Estimated by a model fitted to DFT

Formula, Symmetry, Case, Functional, Remark, Result
Co, P63/mmc, "Si_Co bound to a nearest-neighbour Co vacancy, hcp", ML-r2SCAN, -, rate-limiting migration barrier 0.8 eV
SnO2, P42/mnm, "Cr migration by the interstitial mechanism, rutile, charge +1", ML-HSE06, -, kinetic barrier to long-range diffusion 0.44 eV
MgO, Fm-3m, "K_Mg–V_Mg pair carrying total charge -3, rock-salt", ML-estimated r2SCAN, -, energy barrier for diffusion (excluding formation) 2.36 eV
zinc-blende ZnSe, -, -1 state of La_Zn with a neighbouring V_Zn, surrogate HSE06, -, migration enthalpy 1.86 eV
GaP, -, "interstitial Te carrying total charge +2, zinc-blende", estimated HSE06, -, migration barrier 1.49 eV
anatase TiO2, -, nearest-neighbour configuration of a single Ca atom replacing Ti and the Li interstitial, estimated HSE06, -, fixed-charge binding energy for Ca_Ti(+1) + Li_i(+1) → Ca_Ti–Li_i(+2) 0.1 eV
bixbyite indium(III) oxide, -, complex of a Zr atom occupying an In lattice site and the vanadium interstitial, ML-predicted HSE06, -, binding energy (positive if they attract) (Fermi level at the host's own trapped hole's level) -1.02 eV
germanium, -, B_Ge-Pd_Ge complex, surrogate HSE06, -, equilibrium binding energy at the conduction band's bottom -0.41 eV
rutile GeO2, P42/mnm, "nickel in place of one germanium atom paired with an extra, interstitial potassium atom", estimated HSE06, -, complex binding energy for total charge 0 0.79 eV
zinc-blende AlAs, F-43m, complex of Sn in place of one Al atom and a Cr atom at an interstitial site, surrogate HSE06, shallow levels aren't counted, +2/+1 level relative to the VBM 0.94 eV
cubic Y2O3, -, Ca on Y's site next to Ta on Y's site, ML-predicted HSE06, shallow levels aren't counted, transition level above valence band (0/-1) 5.12 eV
β-Si3N4, -, Ge substituting for Si next to Li replacing a Si atom, ML-predicted HSE06, -, binding energy at E_F = the valence band's top 0.14 eV
θ-Al2O3, -, extra H atom between lattice sites and one Ba atom in place of a host Al atom side by side, surrogate HSE06, -, neutral binding energy 5.1 eV
B4 ZnO, -, V_O-Mn_i pair, ML-estimated HSE06, shallow levels aren't counted, thermodynamic charge transition level (+1/0) from the valence band 2.27 eV
β-Ga2O3, C2/m, Ti on Ga's site next to Ti on Ga's site, estimated HSE06, -, binding energy (attraction positive) for Ti_Ga(+1) + Ti_Ga(+1) → Ti_Ga–Ti_Ga(+2) -0.31 eV
rhombohedral LaAlO3, -, C replacing an Al atom next to N replacing an O atom, surrogate HSE06, -, binding energy associated with C_Al(-1) + N_O(-1) → C_Al–N_O(-2) 0.94 eV
diamond, -, complex of Ag at a C site and H substituting for C, surrogate HSE06, shallow levels aren't counted, transition level above valence band (+1/0) 0.37 eV
2H-MoS2, -, S monovacancy and the Y_Mo substitutional defect side by side, ML-estimated HSE06, shallow levels aren't counted, transition level above valence band (0/-1) 0.08 eV
HfO2, -, "interstitial Pd atom in the +2 charge state, polar orthorhombic", ML-r2SCAN, -, long-range migration barrier 2.23 eV
Si, Fd-3m, "Br_int, q = -1, diamond-cubic", estimated r2SCAN, -, hopping barrier for long-range diffusion 1.14 eV
zinc-blende ZnTe, -, Be on Zn's site next to Mo on Zn's site, ML-estimated HSE06, -, pair binding energy at total charge +1 0.09 eV
wurtzite AlN, -, Cd interstitial with charge +2, ML-predicted r2SCAN, -, hopping barrier for long-range diffusion 0.9 eV
m-ZrO2, -, nearest-neighbor pair of substitutional Te on the O sublattice and a F_O substitution, ML-HSE06, -, binding energy for all-neutral constituents 0.58 eV
cubic BN, -, I on N's site next to Ti on B's site, estimated HSE06, -, binding energy associated with I_N(+1) + Ti_B(0) → I_N–Ti_B(+1) 2.69 eV
HfSiO4, I41/amd, Hf interstitial beside a B atom occupying a Hf site, surrogate HSE06, shallow levels aren't counted, +3/+1 thermodynamic level (from VBM) 4.01 eV
SiC, F-43m, "Cu in interstitial configuration in the +2 charge state, 3C", estimated HSE06, -, migration enthalpy 2.01 eV
zinc-blende GaAs, -, nearest-neighbour configuration of a single Fe interstitial and a single As atom replacing Ga, ML-estimated HSE06, shallow levels aren't counted, +1/0 thermodynamic level (from VBM) 0.71 eV
InGaZnO4, P2/m, "Be_Zn-Fe_In pair, an ordered alloy", ML-estimated HSE06, -, "complex binding energy, Be_Zn(0) + Fe_In(0) → Be_Zn–Fe_In(0) -0.02 eV"
bulk 2H-WSe2, -, +2 state of interstitial Ba atoms, ML-predicted HSE06, -, diffusion barrier 1.55 eV
α-quartz SiO2, -, K on Si's site next to interstitial K, ML-predicted HSE06, -, binding energy at E_F = mid-gap 3.07 eV
alpha-SnO, P4/nmm, Mn_Sn-Zn_Sn pair, ML-predicted HSE06, shallow levels aren't counted, ε(+1/0) − E_V 0.07 eV
hexagonal La2O3, P-3m1, nearest-neighbour configuration of Hf occupying one La site and one N atom in an interstitial position, surrogate HSE06, -, binding energy of the complex formed via Hf_La(-1) + N_i(-1) → Hf_La–N_i(-2) 0.62 eV